Estimated by a model fitted to DFT

Calculations on interstitial H next to interstitial Ni in wurtzite AlN with ML-estimated HSE06 (remark: shallow levels aren't counted) yield a CBM-referenced depth of ε(+3/+2) of 5.07 eV. Calculations on a nearest-neighbor pair of Zr on the Ca site and a Ti_Ca substitution in fluorite CaF2 with ML-HSE06 (remark: shallow levels aren't counted) yield a ε(+4/+3) measured down from the conduction band edge of 5.89 eV. Calculations on the Li_Hf-N_i complex in monoclinic HfO2 (P21/c) with surrogate HSE06 (remark: shallow levels aren't counted) yield a depth of the -2/-4 level below the CBM of 1.97 eV. Calculations on the nearest-neighbour pair of the P-on-Si substitution and Mn at an interstitial site in diamond cubic Si (Fd-3m) with surrogate HSE06 (remark: shallow levels aren't counted) yield an energy of the +1/0 transition below the conduction band bottom of 0.27 eV.